| Formula | Space group | Case | Method | Remark | Result |
|---|---|---|---|---|---|
| Ra2SrS3 | No. 164 | - | ML-r2SCAN+rVV10 and r2SCAN | - | polaron-renormalized hole effective mass 1.9 m_0 |
| Ti4RuIr3 | Fmmm | - | ML-r²SCAN | - | real part of the dielectric function at 633 nm 15 |
| Ta6ZnAl | Amm2 | - | ML-r²SCAN | - | magnetic moment per atom 0.00 μB per atom |
| InGeSiSb | No. 9 | 300 K | ML-r²SCAN | - | lattice contribution to the thermal diffusivity 9 mm²/s |
| Ca6Ge2O | No. 14 | - | ML-r²SCAN | - | CB1–CB2 separation 0.1 eV |
| Os3Rh | No. 123 | - | ML-r²SCAN | - | average volume per atom 14 A^3/atom |
| P4/nmm PrSF(001) on I-42d CuGaSe2(110) | - | - | ML-r2SCAN+rVV10 with HSE06 band edges | 4f levels left out | CBO (film relative to the substrate) -0.9 eV |
| NaMgAu | No. 62 | - | ML-r²SCAN | - | elastic modulus c33 64 GPa |
| AlH3 | Pnma | - | ML-r²SCAN | - | maximum longitudinal phonon frequency at the Gamma point 2113 1/cm |
| Te2GeP4 | No. 62 | 300 K | ML-r²SCAN | - | four-phonon scattering as a percentage of all scattering of heat-carrying phonons 8 |
| Y5In3GaN9 | No. 156 | - | ML-r²SCAN | - | electron polaron effective mass 0.25 m_0 |
| Cs3TlTe3 | No. 12 | - | ML-r2SCAN with spin–orbit coupling | - | spin-splitting energy ΔE (CB) 0 meV |
| Cu2ScGaO4 | No. 164 | Zr-for-Sc substitution | ML-r2SCAN with HSE06 band edges | further charges may be stable | E_CBM - E(0/+1) 0.0 eV |
| Ca2Ag3Sb2 | No. 12 | - | ML-r²SCAN | - | cohesive energy Ec 3.1 eV per atom |
| CoSiAgSe3S | P21/m | - | ML-r²SCAN | - | phonon free energy Fph(1000 K) -382 meV per atom |
| Ti2MoNi | No. 225 | - | ML-r²SCAN | - | g(EF) 0.44 per eV per atom |